ML estimates for real and hypothetical materials (not simulated directly):

With ML-r2SCAN+rVV10, we obtain for Fd-3m YRh2(111) on Pnma GdScO3(100) (remark: this method failed a lab check) an interfacial work of separation of 2.2 J/m².

With ML-r2SCAN+rVV10, we obtain for Nb–Si–O glass (26.3 at.% Nb, 2.6 at.% Si and 71.1 at.% O) (remark: a learned potential made the glass) an E of 63 GPa.

Calculations on SrIn2CrO8 (P-1, #2) with ML-r2SCAN+U yield a predicted band gap of 1.2 eV.

Calculations on Sr4Ca4TeSeS6 (P2/c, #13) with ML-HSE06 yield a predicted band gap of 2.8 eV.

Calculations on amorphous As81Al19 oxynitride with 9% N with an ML model of a learned potential yield a mass density of 3.6 g/cc.

With ML-r2SCAN with HSE06 band edges, we obtain for a Mo3Os contact on Si(111), with H segregated at the interface (remark: this method failed a lab check) an E_c − E_F at the interface of 0.5 eV.

With ML-r2SCAN with HSE06's shift, we obtain for amorphous Zr85Si15 oxide (remark: a learned potential made the glass; this method failed a lab check) a predicted optical band gap E_g from the Tauc plot of 5.2 eV.

With ML-r2SCAN, we obtain for LaPd3Al5 (Cmcm) a predicted band gap of 0.0 eV.

With ML-r2SCAN, we obtain for a dilute Zr solute in Sn (I41/amd) a heat of solution ΔH_sol from the pure element of 0.2 eV.

With ML-r2SCAN, we obtain for BaLa2Ti3O10 (C2/c, #15) a bulk modulus B of 134 GPa.

With ML-r2SCAN, quasi-harmonic to first order, we obtain for Y2ZrN3 (I4/mmm, #139) a r2SCAN-calculated average linear thermal expansivity at room temperature of 8 ppm/°C.

With ML-PBEsol, we obtain for the (112) AlPdB surface (Pnma, #62) an E_surf of 1.4 J/m².